crystal & symmetry & case & method & remark & result \\
\hline
Ta$_2$Fe$_3$AlSb & Pnma & migration of the antimony interstitial, path: the easiest & ML-r²SCAN+rVV10 on a learned potential's paths & - & diffusion barrier 0.96 eV \\
LaAlO3 & Ibca & - & ML-r2SCAN & - & ion-clamped dielectric constant 4.05 \\
a-W$_{0.65}$Ba$_{0.27}$Bi$_{0.08}$O$_{1.45}$N$_{0.59}$ & - & - & ML-r2SCAN & a learned potential made the glass & static dielectric constant ε$_0$ 13.5 \\
interface of AlAs with InAs$_{0.3125}$P$_{0.6875}$, (001) orientation, at the in-plane lattice constant of InP & - & - & ML-HSE06+SOC & this method failed a lab check & E$_v$(AlAs) - E$_v$(InAs$_{0.3125}$P$_{0.6875}$) -0.14 eV \\